Estimates for ideal, clean interfaces

At the surrogate r2SCAN+rVV10 level, Nb3Se4 (11-20) on top of ThS2 (001) (remark: this method failed a lab check: work of separation) shows an interface separation energy of 0.77 J/m².

At the surrogate r2SCAN+rVV10 level, PtAl (111) on top of SiTe2 (10-10) shows an interface separation energy of 2.03 J/m².

According to surrogate r2SCAN+rVV10, Pd7Se4 (010) on top of Pr2O2Se (0001) (remark: this method failed a lab check: work of separation) has an interface separation energy of 1.11 J/m².

According to surrogate r2SCAN+rVV10, Mg (0001) deposited on orthorhombic perovskite-type NaTaO3 (001) (remark: this method failed a lab check: a work of adhesion's change between two substrates) has a work of interfacial separation per unit area of 0.84 J/m².

According to surrogate r2SCAN+rVV10, TaP (001) on top of Ni (110) has an interface separation energy of 4.87 J/m².

According to surrogate r2SCAN+rVV10, Pm-3m MgAu(111) on R-3m Bi(0001) has an interface separation energy of 0.93 J/m².

At the surrogate r2SCAN+rVV10 level, TaS3 (10-2) on top of Ni2In3 (10-10) shows an interface separation energy of 0.82 J/m².

According to surrogate r2SCAN+rVV10, Cu (111) on top of BaAgSb (0001) (remark: this method failed a lab check: work of separation) has an interface separation energy of 0.82 J/m².